At the ML-r²SCAN on a learned potential's paths level, $\mathrm{v_{Br}}$ migration in Sr$_2$Po$_2$Pb$_3$Br$_2$O$_5$ in Amm2, #38 (ion charge: 2, path: the easiest) shows a migration barrier of 0.87 eV.

At the ML-r2SCAN level, LiPb$_2$OsO$_6$ in I4/m, #87 shows a shear modulus of 43.0 GPa.

According to ML-r2SCAN, Nb$_5$Mn$_3$ in I4/mcm, #140 has a plasma frequency of 2.74 eV.

According to an ML model of the study of a defect (r²SCAN+rVV10, against HSE06's band edges), the point defect $\mathrm{Mg_{Ga}}$ in AgGaTeS in Cc, #9 (remark: further charges may be stable) has a defect's formation energy in mid-gap, under the growth that favours it of 0.67 eV.

At the ML-r2SCAN level, ZrO$_2$ covered by Zn$_3$Sn (remark: a learned potential made the glass; this method failed a lab check) shows an effective work function of 4.04 eV.

At the ML-r2SCAN level, HfO$_2$ covered by largely disordered Nb$_3$Ti, with 2 interfacial O atoms per nm² (remark: a learned potential made the glass; this method failed a lab check) shows an effective work function of 3.73 eV.

At the ML-r²SCAN, quasi-harmonic to first order level, Ca$_3$Zr$_4$Sn$_8$Se$_{24}$ in R-3m, #166 shows a mean linear thermal expansion at 300 K by r2SCAN of 13.5 10⁻⁶/K.

According to ML-r²SCAN+rVV10, SrCdSe2 in Cm has a shear modulus of 15.7 GPa.

At the ML-r2SCAN level, the CrP$_2$/GaN(000-1) metal-semiconductor junction shows an interface energy of 1.77 J/m².

At the ML-r²SCAN+rVV10 level, a graphite contact to ML GeS shows a unrelaxed work of separation of 0.33 J/m².

According to ML-PBEsol with spin–orbit coupling, Ca$_3$LaSe$_2$S$_2$ in P4/m, #83 has a phonon-limited resistivity at 300 K of 24.3 μΩ cm.

At the ML-r²SCAN+rVV10 with HSE06 band edges level, tetragonal Ti$_5$Se$_4$(100)/cubic SiC$_2$N$_4$(100) (remark: this method failed a lab check) shows an electron barrier of 2.59 eV.

At the ML-r²SCAN+rVV10 level, the (31-2) Na$_3$Np$_2$MoN$_6$ surface in C2/m, #12 shows an ionization energy of 2.83 eV.

At the ML-r2SCAN level, SiO$_2$/HfO$_2$ (amorphous, oxide dipole layer with Ra/In = 75/25) (remark: a learned potential made the glass; this method failed a lab check; the HfO2 is largely crystalline) shows a threshold shift of -1.015 V.

According to ML-r²SCAN+rVV10, the (0001) surface of Cd4Ti8N7 in P-3m1 has a surface energy of 0.86 J/m².

According to an ML model of a learned potential, a-As$_{23}$Ge$_9$S$_{28}$Se$_{40}$ has a density of 3.56 g/cm³.